Rough figures, taken from calculations and perturbed at random.

Approximate r2SCAN predicts the unrelaxed work of adhesion for Cd3Rh deposited on amorphous HfO2 (remark: a learned potential made the glass) to be about 0.85 J/m².
With exchange and correlation described by approximate r2SCAN, the unrelaxed work of adhesion for crystalline Nb3TiN4 deposited on amorphous HfO2 (remark: a learned potential made the glass) is 1.89 J/m².
Here the rigid work of separation for a TaN (110) contact to 1L WSSe (Se side down) is given by approximate r2SCAN+rVV10 as about 1.19 J/m².
System: Ti3Be deposited on amorphous ZrO2 (remark: a learned potential made the glass); functional: approximate r2SCAN; unrelaxed work of adhesion: 4.52 J/m².
